None of the values below was calculated or measured; each is a machine-learned estimate of what the named method would yield. Some random noise has been added.

The estimated r²SCAN+rVV10 result for the work of separation (relaxed, with the impurity staying on whichever surface gives the lower energy) of the Ti(0001)/rutile-type SnO2(110) junction incorporating 4.7e14 silicon atoms per square centimetre (remark: this method failed a lab check: a work of adhesion's change between two substrates) is 4.53 J/m^2.
Using estimated r2SCAN meta-GGA, we find that the minimum segregation energy (interface minus semiconductor interior, at the most favourable site) for selenium on the Si sublattice at an interface site in the Bi (arsenic type)/Si(001) stack (remark: an idealized interface) is -1.81 eV.
Result for S on Ge's site next to Zr on Ge's site in zinc-blende SiGe (F-43m, an ordered alloy), estimated HSE06 hybrid DFT level, pairing energy (neutral defects, positive = bound): 0.9 eV.
What does estimated r2SCAN meta-GGA give for the relaxed adhesion energy (work per area to split the interface, minimized over which surface keeps the impurity) of the interface between Fe(110) and Al-terminated γ-LiAlO2-type LiAlO2(101) containing sulfur at an areal density of 12.0 nm^-2 (remark: not checked against measurements)? 0.1 J/m^2.
Property: E<sub>b</sub> (positive = bound) for neutral pair from neutral constituents; system: the complex formed by an interstitial H atom and an interstitial vanadium atom in tetragonal SnO; estimated HSE06 hybrid DFT value: 0.70 eV.
According to estimated r2SCAN meta-GGA, the segregation energy per dopant atom for the Sb/SiGe(001) interface with one nitrogen atom in place of a host Si atom (remark: an idealized interface) equals -2.0 eV.
[estimated r2SCAN meta-GGA] The bulk-to-interface segregation energy for the N_Si substitutional defect sitting between the Ti2N film and the Si(001) surface (remark: an idealized interface) is about -3.4 eV.
[estimated HSE06 hybrid DFT] The total binding energy (energy released on assembling the neutral cluster from isolated neutral defects) for the dopant-decorated vacancy S3MgV in diamond cubic elemental silicon is about 9.62 eV.
Modelling a cluster of two S substituted next to a vacancy in diamond cubic Si (Fd-3m) with an interstitial sodium atom attached with estimated HSE06 hybrid DFT, one finds that the interstitial trapping energy (energy before capture minus energy after, neutral charge states throughout) is 2.52 eV.
For a tellurium–chlorine defect pair (Te_{As}–Cl_{As}) in AlAs, the binding energy (positive if they attract) (between neutral defects) at the estimated HSE06 hybrid DFT level of theory is about 0.25 eV.
